Formula, Space group, Case, Method, WF [eV]
Ba3RuO6, Fmmm, (100) surface, ML-r2SCAN, 4.07